Values estimated by a neural network for materials that may not exist.

compound, method, remark, per-atom formation energy [eV atom⁻¹]
"non-crystalline Al–Ge–Te–S (5 at.% Al, 40 at.% Ge, 10 at.% Te and 45 at.% S)", ML-r²SCAN+rVV10, a learned potential made the glass, -0.25